Estimated by a model fitted to DFT

bulk 2H-WSe2, nearest-neighbor pair of a vacant W site and K on the W site; ML-predicted HSE06; charge-neutral pair binding energy: 3.13 eV
monoclinic HfO2, nearest-neighbour configuration of a single Cu atom replacing Hf and the Zr-on-Hf substitution; surrogate HSE06; binding energy associated with Cu_Hf(+1) + Zr_Hf(0) → Cu_Hf–Zr_Hf(+1): 0.04 eV
InGaZnO4 (P2/m), nearest-neighbor pair of a Re_In substitution and P replacing an O atom, an ordered alloy; ML-HSE06; fixed-charge binding energy for P_O(+1) + Re_In(+2) → P_O–Re_In(+3): 1.13 eV
baddeleyite (ZrO2), nearest-neighbor pair of a cobalt interstitial and carbon in place of one oxygen atom; surrogate HSE06; charge-conserving binding energy for C_O(+6) + Co_i(+2) → C_O–Co_i(+8): -1.79 eV
bixbyite Y2O3, Te-on-O substitution immediately neighbouring the W-on-Y substitution; ML-estimated HSE06; charge-conserving binding energy for Te_O(0) + W_Y(0) → Te_O–W_Y(0): 1.32 eV
hexagonal La2O3, Se on O's site next to Sn on La's site; ML-HSE06; stabilization energy of the pair in Se_O(0) + Sn_La(-1) → Se_O–Sn_La(-1): 0.84 eV
Si-I, Te on Si's site next to interstitial Cu; ML-HSE06; binding energy when E_F lies at the valence band's top: -0.7 eV
zinc-blende BAs, Mn interstitial next to Zr substituting for B; ML-predicted HSE06; binding energy (Fermi level at the conduction band's bottom): 0.45 eV